Compound	Symmetry	System	Functional	Remark	Result
InAs0.75P0.25–In0.5Al0.3125Ga0.1875As0.875P0.125 heterointerface, coherently strained to (110)-oriented GaAs	-	-	ML-HSE06 + spin-orbit coupling	this method failed a lab check	hole barrier from the first layer into the second 0.3 eV
ZnO–Al0.1875Ga0.8125N heterointerface, coherently strained to (10−10)-oriented Al0.47Ga0.53N	-	-	ML-HSE06 + spin-orbit coupling	this method failed a lab check	electron barrier from the first layer into the second 0.6 eV
Si5O8	C2/m	(010) surface, from the bulk band edges	ML-r2SCAN+U	-	ionization energy 6.4 eV
Ca8Bi23TaO32(101) surface	Imm2, orthorhombic	-	ML-DFT (r2SCAN)	-	surface energy 0.4 J/m2
Pd5In3/InAs(100) metal-semiconductor junction	-	-	ML-DFT (r2SCAN)	-	interface energy 0.8 J/m²
Fe3PbGe2	P6/mmm, hexagonal	-	ML-DFT (r2SCAN)	-	formation energy 0.1 eV/atom
Ge–Si0.96875Ge0.03125 heterointerface, coherently strained to (001)-oriented InP	-	-	ML-HSE06 + spin-orbit coupling	this method failed a lab check	electron barrier from the first layer into the second -0.4 eV
amorphous SiO2/HfO2 with a mixed-oxide dipole layer (75% Ag, 25% P)	-	-	ML-DFT (r2SCAN)	a learned potential made the glass; this method failed a lab check; the HfO2 is largely crystalline	threshold shift -0.90 V
C49-TiSi2 on AlN(0001)	-	-	ML-DFT (r2SCAN)	-	interface energy 2.0 J/m²
ReMnB4	Pmma, orthorhombic	-	ML-DFT (r2SCAN)	-	predicted band gap 0.0 eV
Y6MnCo16Ni	R-3m, rhombohedral	-	ML-DFT (r2SCAN)	-	bulk modulus 123 GPa
Li2GaRhTi2O8	P212121, orthorhombic	Ga-on-Li antisite	ML-hybrid DFT (HSE06)	further charges may be stable	transition level above valence band (0/-1) 3.3 eV